Estimated by a model fitted to DFT

CaPdF6 (01-12) grown on YCrO3 (001) by ML-r2SCAN+rVV10 -> separation work 1.5 J/m^2
P4/mbm Mo3B2(110) on Fm-3m MgO(100) by ML-r2SCAN+rVV10 (remark: this method failed a lab check: work of separation) -> separation work 1.32 J/m^2